Cu3TaTe2S2 (space group Cmm2), at 300 K by ML-r²SCAN => phonon frequency at which cumulative κ_lat reaches 90% of the total 61.4 cm^-1
Tl2SnBr6 (space group Fm-3m), at 300 K by ML-r2SCAN+rVV10 => phonon frequency at which cumulative κ_lat reaches 90% of the total 118 cm^-1
YMn(SO3)2At (space group P-1), T = 300 K by ML-r2SCAN+U => phonon frequency at which cumulative κ_lat reaches 90% of the total 163 cm^-1
CaY2OsO6 (space group P21/c), T = 300 K by ML-r²SCAN => phonon frequency at which cumulative κ_lat reaches 90% of the total 180 cm^-1
Sr2NdAlO5 (space group P21), at 300 K by ML-r²SCAN => phonon frequency at which cumulative κ_lat reaches 90% of the total 373 cm^-1
MnSbO4 (space group I41md), T = 300 K by ML-r²SCAN => phonon frequency at which cumulative κ_lat reaches 90% of the total 224 cm^-1
K2CdSi (space group Cmcm), T = 300 K by ML-r²SCAN => phonon frequency at which cumulative κ_lat reaches 90% of the total 102 cm^-1
Sr3Co2IrO9 (space group P21), T = 300 K by ML-r2SCAN+U => phonon frequency at which cumulative κ_lat reaches 90% of the total 210 cm^-1
HfTl2In2Si3O12 (space group P21/m), T = 300 K by ML-r²SCAN => phonon frequency at which cumulative κ_lat reaches 90% of the total 340 cm^-1
CaSrAg2P2 (space group P-3m1), T = 300 K by ML-r2SCAN+rVV10 => phonon frequency at which cumulative κ_lat reaches 90% of the total 138 cm^-1
AgGaSe2 (space group C2/m), T = 300 K by ML-r2SCAN+rVV10 => phonon frequency at which cumulative κ_lat reaches 90% of the total 135 cm^-1
MoAs2O8 (space group C2/c), T = 300 K by ML-r²SCAN => phonon frequency at which cumulative κ_lat reaches 90% of the total 225 cm^-1
SrY2Se4 (space group I-42d), T = 300 K by ML-r2SCAN+rVV10 => phonon frequency at which cumulative κ_lat reaches 90% of the total 142 cm^-1
NaLaO2 (space group P21/c), at 300 K by ML-r²SCAN => phonon frequency at which cumulative κ_lat reaches 90% of the total 220 cm^-1
AlSbSe3 (space group Pnma), T = 300 K by ML-r²SCAN => phonon frequency at which cumulative κ_lat reaches 90% of the total 119 cm^-1
Li2MgSi (space group P-43m), T = 300 K by ML-r²SCAN => phonon frequency at which cumulative κ_lat reaches 90% of the total 211 cm^-1
Y3ScTe6 (space group P21/m), T = 300 K by ML-r²SCAN => phonon frequency at which cumulative κ_lat reaches 90% of the total 91 cm^-1
Tm5Mo3W2Cl3O20F2 (space group R-3c), at 300 K by ML-r²SCAN => phonon frequency at which cumulative κ_lat reaches 90% of the total 163 cm^-1
Y4N2Te3 (space group Pnma), at 300 K by ML-r2SCAN+rVV10 => phonon frequency at which cumulative κ_lat reaches 90% of the total 212 cm^-1
RbCa3NbCu3O9 (space group Cmme), at 300 K by ML-r²SCAN => phonon frequency at which cumulative κ_lat reaches 90% of the total 302 cm^-1
NdCoS3 (space group P-1), T = 300 K by ML-r²SCAN => phonon frequency at which cumulative κ_lat reaches 90% of the total 140 cm^-1
Nd3Zr4Ga5N2O17 (space group Imm2), T = 300 K by ML-r²SCAN => phonon frequency at which cumulative κ_lat reaches 90% of the total 213 cm^-1
La3Au3Sb4 (space group I-43d), T = 300 K by ML-r²SCAN => phonon frequency at which cumulative κ_lat reaches 90% of the total 67.5 cm^-1
Na3Fe2(VO4)3 (space group P21/c), T = 300 K by ML-r2SCAN+U => phonon frequency at which cumulative κ_lat reaches 90% of the total 236 cm^-1